Machine-learning estimates, not calculations

1. crystalline InGaZnO4, with Ga and Zn ordered in rows, first-neighbour pair formed by the Ag_Zn substitutional defect and the Sr_Zn substitutional defect: ML-HSE06 equilibrium binding energy at the valence band's top -0.03 eV
2. diamond cubic Si (Fd-3m), Mn interstitial beside an Ag atom occupying a Si site: ML-predicted HSE06 complex binding energy with E_F at mid-gap 1.64 eV
3. α-quartz SiO2 (P3221), Li atom occupying a Si site next to a Na_i interstitial: surrogate HSE06 (remark: shallow levels aren't counted) location of ε(0/-1) above the valence band edge 2.6 eV
4. wurtzite ZnO (P63mc), Mo on Zn's site next to Na on Zn's site: ML-HSE06 (remark: shallow levels aren't counted) +2/+1 transition level relative to the CBM (downward) 1.25 eV
5. quartz-type GeO2, Cu at a Ge site paired with an extra, interstitial N atom: ML-predicted HSE06 (remark: shallow levels aren't counted) charge transition level (-1/-2) below the conduction band minimum 1.5 eV
6. HfZrO4 (Pc), Re occupying one Zr site paired with Na occupying one Zr site at nearest-neighbour distance, an ordered alloy: surrogate HSE06 binding energy (positive if they attract) (Na_Zr(-3) + Re_Zr(-1) → Na_Zr–Re_Zr(-4)) -0.28 eV
7. 4H-SiC, P_C-W_C complex: ML-HSE06 (remark: shallow levels aren't counted) (+3/+2) level measured from the valence band maximum 1.4 eV
8. ZrO2 (P21/c), Ta migration by the interstitial mechanism, monoclinic, charge +3: ML-estimated r2SCAN migration barrier 2.43 eV
9. 2H-WS2 (P63/mmc), Ca_W-P_W pair: estimated HSE06 binding energy (attraction positive) for Ca_W(0) + P_W(-1) → Ca_W–P_W(-1) 0.93 eV
10. C (Fd-3m), one Li atom in an interstitial position and a single Ni interstitial side by side: estimated HSE06 (remark: shallow levels aren't counted) energy of the +1/0 transition above the valence band top 3.08 eV
11. diamond-cubic Ge, complex of a beryllium atom at an interstitial site and a F_i interstitial: ML-estimated HSE06 (remark: shallow levels aren't counted) +1/-1 level relative to the VBM 0.69 eV
12. monoclinic hafnium dioxide (P21/c), C dopant on a Hf site paired with a vanadium interstitial defect: estimated HSE06 (remark: shallow levels aren't counted) transition level above valence band (-3/-4) 5.37 eV